Values estimated by a neural network for real and hypothetical materials (not calculations):

When Sc8CoMo4N3 (P4mm) is calculated with ML-DFT (r2SCAN), the highest plasma frequency is 3.1 eV.
When Y9BeAg2Sn5S14 (P4/mmm, No. 123) is calculated with ML-DFT (r2SCAN), the highest plasma frequency is 4.0 eV.
We ran ML-DFT (r2SCAN) on Ni5Ag3 intermetallic (Cmmm, No. 65) and found that its highest plasma frequency is 5.7 eV.
We ran ML-DFT (r2SCAN) on Zr2NbZn intermetallic (P4/mmm, No. 123) and found that its highest plasma frequency is 5.4 eV.
We ran ML-DFT (r2SCAN) on Ir2GeSi (Pmn21) and found that its highest plasma frequency is 5.9 eV.
When Ru2ZrGe (P4/mmm) is calculated with ML-DFT (r2SCAN), the highest plasma frequency is 1.8 eV.
When Sr2Ga7Zn (P-4m2) is calculated with ML-DFT (r2SCAN), the highest plasma frequency is 5.4 eV.
When LaHf2Ga4 intermetallic (I4/mmm, No. 139) is calculated with ML-DFT (r2SCAN), the highest plasma frequency is 4.0 eV.
When YMgNi2Sn2 (P3m1) is calculated with ML-DFT (r2SCAN), the highest plasma frequency is 4.9 eV.
We ran ML-DFT (r2SCAN) on LaCo5P2 (Immm) and found that its highest plasma frequency is 2.9 eV.
When the lanthanum magnesium zinc germanide La2Mg3ZnGe4 (P-4m2, No. 115) is calculated with ML-DFT (r2SCAN), the highest plasma frequency is 5.0 eV.
We ran ML-DFT (r2SCAN) on V3RuNi2 intermetallic (P4/mmm, No. 123) and found that its highest plasma frequency is 4.5 eV.
When SrRhZn intermetallic (Imma, No. 74) is calculated with ML-DFT (r2SCAN), the highest plasma frequency is 4.0 eV.
We ran ML-r2SCAN+rVV10 on the lanthanum palladium antimonide La2Pd5Sb4 (Fmmm, No. 69) and found that its highest plasma frequency is 3.6 eV.
When CaCo2Ga3 intermetallic (Cmcm, No. 63) is calculated with ML-DFT (r2SCAN), the highest plasma frequency is 2.5 eV.
We ran ML-DFT (r2SCAN) on Sr3La3Nd6Mg6Ir2 (Cm) and found that its highest plasma frequency is 2.0 eV.
When the zinc ruthenium silicide ZnRuSi2 (P4/mmm, No. 123) is calculated with ML-DFT (r2SCAN), the highest plasma frequency is 4.9 eV.
We ran ML-r2SCAN+rVV10 on the calcium rhodium bismuth nitride Ca2RhBiN (P4/mmm, No. 123) and found that its highest plasma frequency is 6.8 eV.
We ran ML-r2SCAN+rVV10 on the praseodymium bismuth nitride Pr2BiN (P4/nmm, No. 129) and found that its highest plasma frequency is 1.4 eV.
When TlFe3Te3Mo7S8 (P21/m, No. 11) is calculated with ML-DFT (r2SCAN), the highest plasma frequency is 1.5 eV.
We ran ML-DFT (r2SCAN) on NdCo2Al8 intermetallic (Pbam, No. 55) and found that its highest plasma frequency is 3.0 eV.
When the magnesium zinc plutonium antimonide MgZnPu2Sb4 (Imm2, No. 44) is calculated with ML-DFT (r2SCAN), the highest plasma frequency is 1.9 eV.
When Zr2Ni2Cu2GaAl (P-4m2, No. 115) is calculated with ML-DFT (r2SCAN), the highest plasma frequency is 3.4 eV.
When the strontium manganese nickel arsenide SrMnNiAs2 (Cm, No. 8) is calculated with ML-DFT (r2SCAN), the highest plasma frequency is 3.1 eV.